Estimated by a model fitted to DFT

[surrogate HSE06] crystalline InGaZnO4, with Ga and Zn ordered in rows, Mn_In substitutional defect with Fe substituting for Ga as its nearest neighbour: energy gain upon Fe_Ga(-1) + Mn_In(0) → Fe_Ga–Mn_In(-1) = 0.05 eV